Calculated results with some random noise added

When P at a site normally held by Te as a nearest neighbour of the As-on-Te substitution in cubic CdTe is calculated with approximate HSE06 (remark: a lower state of As_Te–P_Te(+1) may be missing), the transition level above valence band (+2/+1) is 0.23 eV. We ran approximate r2SCAN on substitutional O on the Si sublattice diffusing with a Si vacancy, q = -2 in 3C-SiC (unpaired electrons: 2) (remark: If the spin changes on the way, to 0 unpaired electrons, the barrier in r2SCAN could be as low as 6.79 eV; If the spin changes on the way, to 0 unpaired electrons, the barrier in HSE06 could be as low as 6.85 eV; In r2SCAN, in the smaller cell, this record's own spin lies at only 7.41 eV at the highest saddle of the path with 0 unpaired electrons) and found that its hopping barrier for long-range diffusion (in all three dimensions) is 8.18 eV. We ran approximate HSE06 on a nearest-neighbor pair of substitutional La on the Hf sublattice and La replacing a Hf atom in zircon-type HfSiO4 and found that its fixed-charge binding energy for La_Hf(-1) + La_Hf(0) → La_Hf–La_Hf(-1) is -0.19 eV. When S_O + V_O complex carrying total charge +2 in Al2O3 [R-3c] (corundum) is calculated with approximate HSE06, the migration energy (in all three dimensions) is 2.58 eV. We ran approximate HSE06 on Y substituting for Hf beside a S atom occupying an O site in monoclinic HfO2 (remark: a level of S_O–Y_Hf may be missing) and found that its position of the +3/+1 level above the VBM is 1.32 eV. When a complex of nitrogen replacing an oxygen atom and a vacancy on the oxygen site in rutile SnO2 is calculated with approximate HSE06, the +2/+1 level relative to the VBM is 1.46 eV. We ran approximate r2SCAN on Ti_Ru + V_Ru complex in hcp Ru and found that its migration energy (in all three dimensions) is 2.63 eV. When a single O interstitial immediately neighbouring an interstitial O atom in cubic Y2O3 [Ia-3] is calculated with approximate HSE06 (remark: O_i–O_i(-4) is lower with its parts further apart), the transition level above valence band (-2/-4) is 2.43 eV. When the Be_In-C_P pair in zinc-blende InP is calculated with approximate HSE06, the defect-pair binding energy for Be_In(-1) + C_P(-1) + h⁺ → Be_In–C_P(-1) is 0.05 eV. We ran approximate r2SCAN on interstitial Ti atoms in charge state +2 in Ga2O3 (β-phase) (remark: In r2SCAN a form with the displaced host atom further from the guest, or the host further rearranged, lies up to 0.2 eV below the lowest compact form; In r2SCAN, at the highest saddle, a mostly filled level lies 0.21 eV above the host's conduction edge, so with that method's gap the defect may not hold this charge there; The program warned of excitonic_instability at the lowest form or on the highest hop, so an electronic state may not be the lowest; At the highest saddle the closed shell isn't the lowest electronic state) and found that its migration barrier (along [0 0 1]) is 1.18 eV. When the Ga_Sn-Ga_Sn complex in litharge-type SnO is calculated with approximate HSE06, the equilibrium binding energy at the valence band's top is 0.59 eV. When the nearest-neighbour configuration of the H interstitial and Ga on the Al sublattice in wurtzite AlN [P63mc] is calculated with approximate HSE06, the binding energy (positive if they attract) (Ga_Al(0) + H_i(-1) → Ga_Al–H_i(-1)) is 0.24 eV. We ran approximate r2SCAN on La_Ge–V_Ge pair [-5] in GeO2 [P42/mnm] (rutile) and found that its rate-limiting migration barrier (along [0 0 1]) is 2.84 eV. We ran approximate r2SCAN on N on interstitial sites in charge state -1 in TiO2 [I41/amd] (anatase) and found that its migration barrier (within the (0 0 1) plane) is 2.07 eV. When the first-neighbour pair formed by Te substituting for As and the Al vacancy in zinc-blende AlAs is calculated with approximate HSE06, the depth of the -1/-2 level below the CBM is 1.24 eV. When the 1NN complex of the Ta-on-Hf substitution with La at a site normally held by Hf in HfZrO4 [Pc] (an ordered alloy) is calculated with approximate HSE06, the binding energy of the pair in charge state -2 is -0.38 eV. When a nearest-neighbor pair of S on the N site and C in place of one B atom in c-BN is calculated with approximate HSE06 (remark: C_B–S_N can rearrange into a lower defect), the complex binding energy with E_F at mid-gap is -1.01 eV. We ran approximate HSE06 on C on Ga's site next to interstitial N in wurtzite GaN and found that its pair binding energy at total charge +3 is 1.63 eV. When a complex of Sc substituting for Ti and Na occupying one Sr site at nearest-neighbour separation in antiferrodistortive SrTiO3 is calculated with approximate HSE06 (remark: sensitive to the host's soft mode; the perfect host can distort, which the reference lacks), the pair binding energy at total charge -2 is 0.04 eV. When interstitially diffusing Hf in the +1 charge state in GaSb [F-43m] (zinc-blende, unpaired electrons: 3) is calculated with approximate r2SCAN (remark: If the spin changes on the way, to 1 unpaired electrons, the barrier in r2SCAN could be as low as 1.19 eV), the migration enthalpy (in all three dimensions) is 0.92 eV. When a nearest-neighbor pair of a V_Ge vacancy and silicon substituting for germanium in diamond-cubic Ge [Fd-3m] is calculated with approximate HSE06, the binding energy of the neutral pair is -0.26 eV. We ran approximate HSE06 on the nearest-neighbour configuration of one H atom in an interstitial position and a single Nb atom replacing Mo in molybdenite (MoS2) [P63/mmc] (remark: at or just beyond a band edge in HSE06) and found that its thermodynamic charge transition level (0/-1) from the valence band is 0.95 eV. When N substituting for C in the first coordination shell of Mg at a site normally held by C in cubic diamond (C) is calculated with approximate HSE06, the position of the +1/0 level above the VBM is 1.78 eV. We ran approximate HSE06 on the Cd-on-Ga substitution and the V_P defect on neighbouring sites in zinc-blende GaP (remark: v_P can rearrange into a lower defect) and found that its fixed-charge binding energy (q = -1) is 0.93 eV.